Calculated results with some random noise added

formula & system & theory & remark & migration barrier (along [0 1 0]) [eV] \\
\hline
orthorhombic YF3 & Ru_i in the +1 charge state, unpaired electrons: 1 & approximate r2SCAN & - & 2.07 \\
Al2O3 & interstitially diffusing Au [-1], θ-phase & approximate r2SCAN & In r2SCAN a form with the displaced host atom further from the guest, or the host further rearranged, lies up to 0.5 eV below the lowest compact form & 0.73 \\